{"formula": "Sc3GaC", "sg": "Pm-3m", "case": "C vacancy diffusion, path: the easiest", "xc": "ML-r²SCAN on a learned potential's paths", "migration energy barrier [eV]": 3.93}